Approximate values: calculated results with some random noise added.

With the approximate PBE0 functional, the metastable (+5/+4) level relative to the valence band maximum for the complex formed by a C dopant on an O site and a Hf dopant on a Ga site (CO–HfGa) in beta-Ga<sub>2</sub>O<sub>3</sub> (remark: C_O–Hf_Ga(+5) may not be converged; the host may rearrange around C_O–Hf_Ga(+5)) works out to about 2.13 eV.
In this work, the E<sub>seg</sub> per defect for a Σ11(113) grain boundary in Rh with N in hole 1, in a 2-fold cell at the approximate r2SCAN (Ansatz, on a learned potential's structure, mesh ang: 48) level is -0.5 eV.
Modelling sample 15 of the contact of amorphous Ti<sub>0.50</sub>Si<sub>0.50</sub> on silicon with Si replaced by As at plane 2, site 1 (4 Si neighbours) with approximate HSE06 + SOC, one finds that the Φ<sub>Bn</sub> shift is -0.3 eV.
Our approximate r2SCAN estimate of the 3D migration barrier for v<sub>Ti</sub>-mediated Ge<sub>Ti</sub> diffusion in rocksalt TiC (Fm-3m) (remark: The search reached its limit of time before it had tried every likely hop, so a lower path is likelier than usual; The C atoms round a vacancy of Ti can bond to each other in many ways, of which a search meets only some) is 4.5 eV.
System: Pd<sub>i</sub> migration in bulk 2H-WSe<sub>2</sub> (P6<sub>3</sub>/mmc, q = 0); functional: approximate HSE06; migration energy barrier E<sub>m</sub> parallel to the (0 0 1) plane: 0.56 eV.
Modelling AlAs<sub>0.8125</sub>P<sub>0.1875</sub>/Al<sub>0.5625</sub>Ga<sub>0.4375</sub>As on a (001) GaAs substrate with approximate HSE06 + SOC, one finds that the band offset VBM(first layer) − VBM(second layer) is about -0.6 eV.
This section concerns the complex formed by a La dopant on a Zr site and an Y dopant on a Zr site (LaZr–YZr) in ordered Hf<sub>0.5</sub>Zr<sub>0.5</sub>O<sub>2</sub> (Pc, ordered mixed crystal), whose metastable (-1/-2) level relative to the valence band maximum in approximate r2SCAN is 0.89 eV.
The approximate r2SCAN+rVV10 with HSE06 band edges functional places the band offset VBM(film) − VBM(substrate) for TiO<sub>2</sub>(100) (P4<sub>2</sub>/mnm) deposited on tetragonal GeO<sub>2</sub>(100) at 0.9 eV.
The approximate HSE06 data give the metastable (-1/-2) level relative to the valence band maximum for La on Zr's site next to interstitial H in HfZrO4 (Pc, an ordered alloy) as 2.7 eV.
Using approximate r2SCAN+rVV10 with HSE06 band edges, we find that the band offset CBM(top layer) − CBM(bottom layer) for monolayer HfS<sub>2</sub> stacked on monolayer MgAl<sub>2</sub>S<sub>4</sub> is -2.2 eV.
The approximate HSE06 functional places the binding energy for neutral defects (isolated defects minus complex) for the complex formed by a Mg dopant on an Al site and a missing La atom (MgAl–VLa) in rhombohedral perovskite AlLaO<sub>3</sub> (remark: the host may rearrange around Mg_Al–v_La(0)) at about 1.7 eV.
For the band offset CBM(top layer) − CBM(bottom layer) of BiOCl on WTe2 (remark: unreliable, as it has next to no gap), approximate r2SCAN+rVV10 with HSE06 band edges yields about -1.0 eV.
The table lists the approximate r2SCAN+rVV10 with HSE06 band edges band offset CBM(top layer) − CBM(bottom layer) for monolayer SnS stacked on monolayer PbBi<sub>2</sub>Te<sub>4</sub> as about 1.7 eV.
